Surrogate-model predictions

Task: estimate the surrogate r²SCAN result for Zr migration by the interstitial mechanism in Al2O3 (C2/m) (θ-phase, charge 0).
Answer: migration barrier 1 eV

Q: What does estimated HSE give for a complex of Te replacing O and Al replacing Hf in monoclinic HfO2 (P2_1/c) (remark: shallow levels aren't counted)?
A: The ε(3+/+) − Ev is 1.86 eV.

Task: estimate the surrogate r²SCAN result for Mo migration by the vacancy mechanism in SiC (F-43m) (3C, on Si's site, paired with a vacancy of Si, charge +1).
Answer: migration barrier 5.52 eV

Task: estimate the ML-HSE result for Bi on Si's site next to interstitial Cr in diamond cubic Si (Fd-3m).
Answer: binding energy of the complex for (Bi_Si–Cr_i)•• formed from Bi_Si• + Cr_i• (positive means attraction) -0.31 eV